Estimates, from a fitted model

# ML-estimated χ [eV]; ML-estimated Young's modulus E [GPa]; ML-estimated band gap [electron volts]; ML-estimated Debye temperature [kelvins]; ML-estimated room-temperature thermal conductivity [W/(m K)]
CsAg2P (No. 225) is 2.0, 31.3, 1.54, 145, 0.78
Ba3P2 (No. 12) is 1.9, 41.9, 1.09, 190, 1.0
CH6NSiBr3 (No. 221) is 2.6, 13.6, 4.08, 186, 1.1
K2Nb2Ta2S11 is 3.9, 41.1, 1.30, 210, 1.4
In0.03Ga0.97P is 3.8, 132, 2.25, 435, 41
OH6NSnBr3 is 3.1, 18.0, 3.07, 177, 0.65
ZnGeSe2 is 4.0, 49.2, 1.62, 218, 4.2
SbF5 is 5.2, 34.3, 6.38, 234, 2.6
Zn2Hg3Te4Se is 4.1, 46.9, 0.51, 162, 0.68
CdH4N2 is 2.8, 41.3, 3.54, 317, 4.2
Ne0.9Rb0.1 is -1.0, 5.6, 16.23, 98.1, 4.0
La6MgSi2Te14 is 3.7, 53, 1.15, 191, 0.69
Ba9Zr4Te3S14 is 3.3, 66, 1.26, 247, 0.9
K2HfI6 (No. 225) is 3.3, 15.9, 2.53, 112, 0.53
Ni0.3Zn0.7Te is 4.4, 56, 0.74, 210, 2.2
AlIn2N3 is 4.0, 193, 2.15, 488, 21
H5CSnN2F3 is 2.6, 19.4, 4.46, 238, 1.1
SiH6CCl3N (No. 221) is 2.0, 13.0, 5.73, 232, 1.3
Cu1.8S0.75Pt0.25 is 3.9, 87, 1.31, 250, 0.9
ErCd6P5 is 3.9, 83, 0.92, 260, 2.3
BaCu2GeSe2.32Te1.68 is 3.8, 52, 1.29, 210, 0.77
LiRuBr4 is 5.0, 21.9, 1.33, 151, 1.5